A fitted model's guesses for real and hypothetical materials (not calculations).

Sc4RhCu3 [Pmmm, No. 47]
functional: ML-r²SCAN
VLT (10 nm film): 50 %

Ag (111)/YPO4 (100)
functional: ML-r²SCAN+rVV10
remark: this method failed a lab check
angle of contact: 120 deg

TiIr6Be5 [Cmmm, No. 65]
functional: ML-r²SCAN
lowest bare plasma energy over all polarisations: 6.1 eV

Rb2BaTa2O7 [C2/m, No. 12]
functional: ML-r²SCAN
highest phonon frequency ω_max: 889 cm^-1

Ba3Sr3Ge3Te2Pt4 [P4/mmm, No. 123]
functional: ML-r²SCAN+rVV10
cohesive energy: 4.7 eV atom⁻¹

amorphous Si-Al-O-N (cation ratio Si:Al = 92:8, N/(N+O) = 0.43)
functional: ML-r²SCAN+rVV10
remark: a learned potential made the glass
mean bond distance: 1.69 angstrom

MnRuCo2 [I4/mmm]
functional: ML-r²SCAN
imaginary part of the dielectric constant due to interband transitions at 1 eV: 46

YNi2Zn10 [Cmcm]
functional: ML-r²SCAN
imaginary part of the dielectric constant due to interband transitions at 1.5 eV: 23

BaLu2Si3O10 [P21/m, No. 11]
functional: ML-r²SCAN
lattice vibrational free energy at 298 K: 55 meV per atom

Na2Hf6Mn3Ag4S18 [Cc]
functional: ML-r²SCAN shifted to the HSE06 gap
direct absorption onset at α = 10 μm⁻¹: 2.9 eV

CoOF [P21/c]
functional: ML-r²SCAN+U shifted to the HSE06 gap
n∞: 2.2

Cs2CoRuO8 [P3, No. 143]
functional: ML-r²SCAN
AU: 1.7